Task: estimate the ML-r2SCAN meta-GGA result for hexagonal Zn-Zr-Au compound ZnZrAu [P6$_3$/mmc].
Answer: wavelength (dip in reflectance) 503 nm

Q: What does ML-r2SCAN meta-GGA give for monoclinic Sr-Lu-Sn compound SrLuSn$_2$ [P2$_1$/m]?
A: The wavelength (dip in reflectance) is 655 nm.

Task: estimate the ML-r2SCAN meta-GGA result for cubic Sc-Zn-In compound ScZn$_2$In [Fm$\bar{3}$m].
Answer: wavelength (dip in reflectance) 471 nm

Task: estimate the ML-r2SCAN meta-GGA result for tetragonal Ba$_{11}$Hf$_3$Zr$_3$Pd$_6$Ru$_6$ [I$\bar{4}$].
Answer: wavelength (dip in reflectance) 485 nm

Q: What does ML-r2SCAN meta-GGA give for hexagonal Cs-Zn-In compound CsZnIn [P6$_3$/mmc]?
A: The wavelength (dip in reflectance) is 518 nm.

Q: What does ML-r2SCAN meta-GGA give for orthorhombic Y-Ag-Bi compound Y$_6$Ag$_5$Bi [Immm]?
A: The wavelength (dip in reflectance) is 450 nm.

Task: estimate the ML-r2SCAN meta-GGA result for tetragonal ordered Mg$_{0.5}$Zn$_{1.5}$I [P4/mmm].
Answer: wavelength (dip in reflectance) 482 nm

Task: estimate the ML-r2SCAN meta-GGA result for trigonal P$_2$Ni$_3$ [P$\bar{3}$m1].
Answer: wavelength (dip in reflectance) 465 nm

Q: What does ML-r2SCAN meta-GGA give for tetragonal Mn-V-Al compound Mn$_2$VAl [P4/mmm]?
A: The wavelength (dip in reflectance) is 544 nm.

Q: What does ML-r2SCAN meta-GGA give for hexagonal yttrium scandium cobalt silicide (YSc$_{10}$Co$_6$Si) [P6$_3$/mmc]?
A: The wavelength (dip in reflectance) is 548 nm.

Task: estimate the ML-r2SCAN meta-GGA result for orthorhombic Mn-Hf compound MnHf$_3$ [Pmm2].
Answer: wavelength (dip in reflectance) 522 nm

Task: estimate the ML-r2SCAN meta-GGA result for orthorhombic Sc-Ni-Al compound Sc$_5$Ni$_6$Al [Immm].
Answer: wavelength (dip in reflectance) 530 nm

Q: What does ML-r2SCAN meta-GGA give for hexagonal niobium bismuth sulfide (Nb$_3$BiS$_8$) [P6$_3$mc]?
A: The wavelength (dip in reflectance) is 482 nm.

Task: estimate the ML-r2SCAN meta-GGA result for monoclinic yttrium scandium carbide (Y$_3$ScC$_2$) [C2/m].
Answer: wavelength (dip in reflectance) 449 nm

Task: estimate the ML-r2SCAN meta-GGA result for trigonal Zr-Cu compound Zr$_2$Cu$_3$ [P$\bar{3}$1c].
Answer: wavelength (dip in reflectance) 486 nm

Task: estimate the ML-r2SCAN meta-GGA result for Cr2In4AgGeC [P4/nmm].
Answer: wavelength (dip in reflectance) 526 nm

Q: What does ML-r2SCAN meta-GGA give for triclinic Sc-Fe-Sn compound ScFe$_2$Sn$_4$ [P$\bar{1}$]?
A: The wavelength (dip in reflectance) is 499 nm.

Q: What does ML-r2SCAN meta-GGA give for tetragonal Mg-Ag-Hf compound Mg$_2$Ag$_2$Hf [P4/mbm]?
A: The wavelength (dip in reflectance) is 536 nm.

Q: What does ML-r2SCAN meta-GGA give for tetragonal La-Ni-Ag compound La$_4$NiAg$_3$ [P4/mmm]?
A: The wavelength (dip in reflectance) is 649 nm.

Task: estimate the ML-r2SCAN meta-GGA result for hexagonal Nd-Ir-In compound NdIrIn [P$\bar{6}$2m].
Answer: wavelength (dip in reflectance) 612 nm

Task: estimate the ML-r2SCAN meta-GGA result for Zn15PIr2Pd6 [P-1].
Answer: wavelength (dip in reflectance) 472 nm

Task: estimate the ML-r2SCAN meta-GGA result for orthorhombic ordered Hf$_{0.5}$Zr$_{0.5}$Sr$_3$ [Pmm2].
Answer: wavelength (dip in reflectance) 559 nm

Q: What does ML-r2SCAN meta-GGA give for tetragonal magnesium nickel cobalt phosphide (MgNiCoP$_2$) [I$\bar{4}$m2]?
A: The wavelength (dip in reflectance) is 472 nm.

Q: What does ML-r2SCAN meta-GGA give for CoCuGe [P4/nmm]?
A: The wavelength (dip in reflectance) is 444 nm.

Task: estimate the ML-r2SCAN meta-GGA result for hexagonal cerium titanium gallium nitride (CeTi$_4$GaN$_2$) [P$\bar{6}$m2].
Answer: wavelength (dip in reflectance) 583 nm

Q: What does ML-r²SCAN+rVV10 give for rhombohedral Y$_8$S$_3$SbTe$_3$ [R$\bar{3}$m]?
A: The wavelength (dip in reflectance) is 437 nm.

Q: What does ML-r2SCAN meta-GGA give for tetragonal Th-Mg-Ga compound ThMgGa$_3$ [I$\bar{4}$m2]?
A: The wavelength (dip in reflectance) is 605 nm.

Task: estimate the ML-r2SCAN meta-GGA result for monoclinic Sr-La-Sc-Au compound Sr$_3$La$_3$Sc$_{11}$Au$_{14}$ [Cm].
Answer: wavelength (dip in reflectance) 450 nm

Q: What does ML-r2SCAN meta-GGA give for triclinic Y$_{21}$Sc$_3$Si$_{16}$Au$_{32}$ [P$\bar{1}$]?
A: The wavelength (dip in reflectance) is 542 nm.

Q: What does ML-r2SCAN meta-GGA give for tetragonal Ti-Fe-Mn compound TiFeMn$_5$ [P4/mmm]?
A: The wavelength (dip in reflectance) is 452 nm.

Q: What does ML-r2SCAN meta-GGA give for orthorhombic W-Ru-Pt compound WRu$_2$Pt$_4$ [Pbam]?
A: The wavelength (dip in reflectance) is 536 nm.

Q: What does ML-r2SCAN meta-GGA give for monoclinic Sc-Mo-Ga compound ScMoGa [Pm]?
A: The wavelength (dip in reflectance) is 529 nm.